Machine-learning estimates for materials that may not exist:

crystal, symmetry, case, functional, remark, result
Cr4 Ge5 Zr2, "Ibam, orthorhombic", "Cr–Zr antisite pair, charge: 0", ML-r²SCAN, -, site-exchange energy for two neighboring atoms 1.19 eV
amorphous SiO₂/HfO₂ stack with an oxide layer whose cations are 75% actinium and 25% holmium, -, -, ML-r²SCAN, a learned potential made the glass; this method failed a lab check; the HfO2 is largely crystalline, shift in threshold voltage -0.538 V
"interface of AlGaSb (Al fraction 0.75) with InGaAs (In fraction 0.6875), (001) orientation, at the in-plane lattice constant of In₀.₆₂₅Ga₀.₃₇₅Sb", -, -, ML-HSE06+SOC, this method failed a lab check, VBM of Al₀.₇₅Ga₀.₂₅Sb relative to In₀.₆₈₇₅Ga₀.₃₁₂₅As 0.00 eV
Ba2 Ge3 S8, "C2/m, monoclinic", -, ML-r2SCAN+rVV10, -, conduction-band effective mass 0.65 m0
GeSi2O6, P32, Ge vacancy, ML-HSE06, further charges may be stable, charge-state transition level (1+/0) referenced to the VBM 1.89 eV
Bi1 Br5 Mg1, "C2/c, monoclinic", -, ML-r²SCAN, -, static relative permittivity 11.4
AgZn3Cr8Se16, R3m, -, ML-r²SCAN, -, shear modulus 30.1 GPa
1L BiOCl/HfN(100) interface, -, -, ML-r2SCAN+rVV10 with HSE06 band edges, this method failed a lab check, Φ_Bn -0.78 eV
O4 Sn1 Ti1, "Cm, monoclinic", Sn-site Nd, ML-HSE06, further charges may be stable; 4f levels left out, charge-state transition level (1+/0) referenced to the VBM 0.30 eV
Ba3 Ca8 Mo4 N16 Sr1, "P1̄, triclinic", -, "ML-r2SCAN, quasi-harmonic to first order", -, r2SCAN-calculated average linear thermal expansivity at T = 300 K 10.3 ppm/K
Ba4Te3S, Pmmm, -, ML-r2SCAN+rVV10, -, conduction-band effective mass 0.41 m0
"interface of La₀.₅Bi₀.₅InO₃ with SrZr₀.₅Hf₀.₅O₃, (001) orientation, at the in-plane lattice constant of NdScO₃", -, -, an ML model of a dielectric-dependent hybrid+SOC, this method failed a lab check, VBM of La₀.₅Bi₀.₅InO₃ relative to SrZr₀.₅Hf₀.₅O₃ 1.18 eV